Surrogate-model predictions

We ran estimated HSE06 on Ge on Zn's site next to Re on In's site in crystalline InGaZnO4, with Ga and Zn ordered in rows and found that its defect-pair binding energy for Ge_Zn(+2) + Re_In(+2) → Ge_Zn–Re_In(+4) is -1.11 eV.

We ran estimated HSE06 on an interstitial K atom as a nearest neighbour of Ta at a site normally held by Sn in rutile SnO2 (P42/mnm) and found that its binding energy for all-neutral constituents is -0.26 eV.